Machine-learning estimates, not calculations

We ran ML-predicted HSE on interstitial Co next to interstitial Li in rutile GeO2 (space group P42/mnm) and found that its binding energy (positive if they attract) (Co_i(+1) + Li_i(+1) + 2 e⁻ → Co_i–Li_i(0)) is 0.08 eV.